Estimated by a model fitted to DFT

formula, symmetry, system, functional, remark, result
diamond cubic Si, -, As on Si's site next to Pd on Si's site, ML-predicted HSE06, shallow levels aren't counted, ε(+1/0) referenced to the valence band edge 0.55 eV
quartz-type GeO2, -, Se substituting O and migrating via a O vacancy carrying total charge +2, ML-predicted r2SCAN, -, diffusion barrier 2.91 eV
anatase TiO2, I41/amd, Lu_Ti substitution next to Sc replacing a Ti atom, ML-HSE06, -, binding energy for Lu_Ti(+1) + Sc_Ti(0) → Lu_Ti–Sc_Ti(+1) 0.43 eV
zinc-blende InP, F-43m, complex of substitutional Cl on the P sublattice and Na substituting for In, ML-estimated HSE06, -, binding energy (positive if they attract) (between neutral defects) 3.73 eV
ZrO2, P21/c, "+1 state of Na in interstitial configuration, monoclinic", ML-estimated r2SCAN, -, hopping barrier for long-range diffusion 2.36 eV
tungstenite (WS2), P63/mmc, 1NN complex of Mn at an interstitial site with one H atom in an interstitial position, ML-estimated HSE06, -, binding energy of the 0 complex 1.71 eV
wurtzite AlN, P63mc, Fe on Al's site next to Te on N's site, ML-HSE06, -, "energy lowering upon pairing, Fe_Al(-1) + Te_N(+1) → Fe_Al–Te_N(0) 1.39 eV"
2H-MoS2, P63/mmc, "extra, interstitial lithium atom beside interstitial iron", estimated HSE06, -, stabilization energy of the pair in Fe_i(+1) + Li_i(+1) → Fe_i–Li_i(+2) -0.32 eV
rhombohedral LaAlO3, -, S_int with charge 0, ML-HSE06, -, energy barrier for diffusion (excluding formation) 1.23 eV
HfZrO4, Pc, "nearest-neighbor pair of strontium in place of one hafnium atom and silicon substituting for zirconium, an ordered alloy", ML-estimated HSE06, -, binding energy (positive if they attract) (Si_Zr(0) + Sr_Hf(-2) → Si_Zr–Sr_Hf(-2)) 0.79 eV
HfSiO4, I41/amd, complex of a Mg_Si substitution and a copper interstitial, ML-estimated HSE06, -, binding energy associated with Mg_Si(-2) + Cu_i(-1) → Mg_Si–Cu_i(-3) -0.16 eV
diamond, -, B on C's site next to Si on C's site, ML-HSE06, -, binding energy (positive if they attract) (B_C(-1) + Si_C(0) + h⁺ → B_C–Si_C(0)) 0.29 eV
cubic Sc2O3, -, Ga on O's site next to interstitial Cl, surrogate HSE06, shallow levels aren't counted, "+6/+4 level, VBM-referenced 1.49 eV"
θ-Al2O3, -, complex of the Sb_Al substitutional defect and the Sc_Al substitutional defect at nearest-neighbour separation, surrogate HSE06, -, stabilization energy of the pair in Sb_Al(+2) + Sc_Al(0) → Sb_Al–Sc_Al(+2) 0.07 eV
monoclinic Ga2O3, -, first-neighbour pair formed by O at an interstitial site and the Be interstitial, ML-estimated HSE06, shallow levels aren't counted, +2/0 charge-state transition energy above the VBM 2.06 eV
monoclinic HfO2, P21/c, complex of a nitrogen atom occupying an oxygen site and a N_i interstitial, ML-estimated HSE06, -, binding energy for all-neutral constituents 2.47 eV
diamond-cubic Ge, Fd-3m, "Cl_Ge substitution paired with an extra, interstitial O atom", estimated HSE06, shallow levels aren't counted, energy of the +1/0 transition above the valence band top 0.59 eV
zinc-blende ZnS, F-43m, B on Zn's site next to Ga on Zn's site, ML-estimated HSE06, -, E_B (neutral) 1.15 eV
wurtzite GaN, P63mc, complex of F at a N site and a Re atom occupying a Ga site, ML-estimated HSE06, shallow levels aren't counted, ε(+4/+3) referenced to the valence band edge 0.54 eV
4H-SiC, -, "complex of an iron atom occupying a carbon site and an extra, interstitial copper atom", ML-predicted HSE06, -, fixed-charge binding energy for Fe_C(-1) + Cu_i(+1) → Fe_C–Cu_i(0) 1.4 eV
zinc-blende GaP, -, interstitially diffusing Ba carrying total charge +2, ML-predicted r2SCAN, -, migration barrier 1.24 eV
bixbyite In2O3, -, S_O-V_In pair, ML-HSE06, -, binding energy at E_F = mid-gap 5.26 eV
tetragonal SrTiO3, -, nearest-neighbour configuration of substitutional Sn on the Sr site and interstitial Na, ML-HSE06, -, stabilization energy of the pair in Sn_Sr(+2) + Na_i(+1) → Sn_Sr–Na_i(+3) 0.14 eV
fluorite CeO2, -, Ga on Ce's site next to In on Ce's site, estimated HSE06, shallow levels aren't counted, transition level for +1/0 relative to the VBM 0.74 eV